Estimates, from a fitted model

# ML-estimated band-gap energy [eV]; ML-estimated incompressibility [GPa]
Li6Te3As2Se3, 1.28, 23
Cd0.94Cu0.06S (P63mc), 2.28, 59
NaYSe2O5.7S0.3, 4.97, 46
Mn1.9Ca0.1FeVO6, 1.49, 130
RbGaSe2, 2.71, 24
TlAlGeSe4, 2.05, 23
Ca0.95Ni0.05O, 5.18, 120
P0.3As0.7O, 3.28, 17
BaBi2O4, 3.00, 26
La2ZnCdS5, 2.70, 65
Zn0.89Sb0.11O (P6_3mc), 3.19, 130
Rb2PbBr3Cl3, 2.35, 13
Sr3Rh1.6Ir0.4H12, 3.08, 43
Nd3Ge2Se8F, 1.68, 56
SrCl2O6, 7.41, 29
FeSeF, 1.53, 54